Machine-learned estimates follow: all values approximate what the named method would give, and none is a calculation or measurement. Some random noise has been added.

As for one vanadium atom in an interstitial position at the boundary between Ge(001) and a film of W (bcc) (remark: an idealized interface), the dopant segregation energy (best interface site relative to the semiconductor interior, negative if the interface is preferred) with ML-predicted r2SCAN comes out at -2.52 eV.
For the 1NN complex of interstitial Ni with the Nb_i defect in silicon, we find the ML-predicted HSE06 pair binding energy (neutral charge states, negative if unbound) to be 1.1 eV.
The predicted trapping energy (energy released when the neutral cluster binds one more neutral interstitial) for the S_i defect trapped by a cluster of three In substituted next to a vacancy in silicon, using ML-predicted HSE06, is 4.9 eV.
Our ML-predicted r2SCAN estimate of the work of separation after relaxation for the interface between In(101) and C-ended ζ-Fe2N-type W2C(110) containing F at 8.8 atoms per nm² (remark: not checked against measurements) is 0.75 J/m2.
The ML-predicted r2SCAN+rVV10 result for the work of adhesion (energy per area to part the interface into relaxed surfaces, leaving the impurity where the energy is lower) of an overlayer of Al(001) on TiSi2(111) (C54 structure) with 1.12 ML of O at the buried interface (remark: this method has passed no lab check, and failed one on pairs that react) is 0.4 J/m2.
For the association energy (energy released on pairing, with all species neutral) of one Cu atom in place of a host Ge atom and substitutional Y on neighbouring sites in Ge (Fd-3m), ML-predicted HSE06 yields 2.15 eV.
Applied to Ir(001) in contact with rutile-type IrO2(101) across an interface containing S at 0.95 monolayer coverage (remark: not checked against measurements), ML-predicted r2SCAN gives the interfacial work of separation (both surfaces relaxed, impurity retained by the one that binds it more strongly) as about 0.5 J/m².
For In substituting for C immediately neighbouring Zn substituting for C in diamond, the ML-predicted HSE06 neutral binding energy (referenced to the two isolated neutral defects, positive if pairing is favoured) is about 2.9 eV.
Within the ML-predicted HSE06 approximation, the pair dissociation energy (energy needed to split the neutral pair into isolated neutral defects) for LaAlO3 (R-3c) containing one vanadium atom in place of a host La atom and Si at a site normally held by La as nearest neighbours takes the value 2.0 eV.
Within the ML-predicted r2SCAN approximation, the relaxed separation energy per unit area for Cu(001) bonded to TaB(111) (CrB structure) with S at 3/4 monolayer coverage in between (remark: not checked against measurements) takes the value 1.1 J/m2.
[ML-predicted HSE06] The defect-pair binding energy (all species neutral, positive for attraction) for θ-Al2O3 with the Se-on-O substitution sitting right next to Cu at an interstitial site is -0.2 eV.
